Estimated by a model fitted to DFT

formula; space group; system; theory; result
wurtzite GaN; P63mc; S_N substitutional defect and the Cu_i defect side by side; estimated HSE06; binding energy evaluated at the valence band's top -1 eV
HfSiO4; #141; migration of the vanadium interstitial, zircon-type, q = +1; ML-estimated hybrid DFT (HSE06); migration barrier 0.92 eV